Predictions of a model fitted to DFT for materials that may not exist (not simulated directly).

monoclinic Y₂CoTiO₆ (P2₁/c) / ML-r2SCAN+U / hole effective mass 7.5 m₀
LaAl0.25Sc0.75O3/LaScO3 on SrZr0.75Hf0.25O3(001) / an ML model of a dielectric-dependent hybrid + spin-orbit coupling (remark: this method failed a lab check) / valence band offset ΔE_v (positive if lower in LaScO₃) 0.04 eV
monoclinic Tl₄Ga₃RhF₁₆ (C2/m), (010) facet, from the bulk band edges / ML-r²SCAN / IP 6.17 eV
monoclinic C₈H₆AgS₃ (P2₁/c) / ML-r2SCAN+rVV10 / estimated band gap E_g 1.20 eV